Formula; Symmetry; Case; Theory; Result
Hf2IrSe2; R-3m; -; ML-r²SCAN+rVV10; interband ε2 (1 eV) 8
CsRhPtSn₂; P4/nmm; -; ML-r²SCAN; plasmonic quality −ε1/ε2 at 633 nm 0.4
Ba₃Hf₄Cd₄PbO₁₆; P1̄; at T = 300 K; ML-r²SCAN+U; lattice thermal diffusivity 0.7 mm²/s
Cs₂LiCeCl₆; C2/m; -; ML-r²SCAN+U shifted to the HSE06 gap; Abbe number 64
AgHTe; P1̄; -; ML-r²SCAN+rVV10; reflectance (650 nm) 33 %
Mg₅Ta₁₅Ge₈; C2/c; -; ML-r²SCAN; interband ε2 (1.5 eV) 27
LaPd₄Sc; F4̄3m; -; ML-r²SCAN; reflectance (550 nm) 56 %
Tl₄Nb₂S₁₁; P2₁; -; ML-r²SCAN and HSE06; largest longitudinal e 0.6 C/m²